Note: every value here is a machine-learned estimate of the named method's result; none was calculated or measured. Some random noise has been added.

Estimated relaxed adhesion energy (work per area to split the interface, minimized over which surface keeps the impurity) for an interface holding 4.2e14 O atoms per square centimetre between CuZn (110) and Ni₂B (101) (CuAl2 structure) (remark: not checked against measurements) (surrogate r2SCAN): about 2.14 J m⁻².
Checked the surrogate r2SCAN relaxed work of separation for Sn (100) in contact with HfC (001) (rock salt structure) across an interface containing an amount of Zr equivalent to 0.17 ML (remark: not checked against measurements) and got 1.51 J m⁻².
This section concerns the Pt (111)/ZrO₂ (001) (baddeleyite structure) interface after the addition of N at a dose of 8.4e14 cm^-2 (remark: not checked against measurements), whose relaxed separation work in surrogate r2SCAN is 0.4 J m⁻².
For a system consisting of an overlayer of Au (001) on V-terminated VB₂ (0001) (aluminium diboride structure) with 9.7 C atoms per square nanometre at the buried interface (remark: this method has passed no lab check, and failed one on pairs that react), the surrogate r²SCAN+rVV10 work of separation (relaxed, with the impurity staying on whichever surface gives the lower energy) is about 1.49 J m⁻².
The surrogate r2SCAN number for the film-substrate work of separation (including relaxation, with the impurity remaining on the surface where it is more stable) of the Pd (111)-on-IrO₂ (110) (rutile structure) interface carrying Cl at an areal density of 7.5 nm^-2 (remark: not checked against measurements) is about 0.66 J m⁻².
